Estimated by a model fitted to DFT

{"formula": "monoclinic hafnium dioxide", "sg": "P21/c", "case": "complex of silver replacing hafnium and the sodium interstitial (Ag_{Hf}–Na_{i})", "xc": "ML-hybrid DFT (HSE06)", "remark": "shallow levels aren't counted", "(−1/−2) charge transition level above the VBM [eV]": 1.7}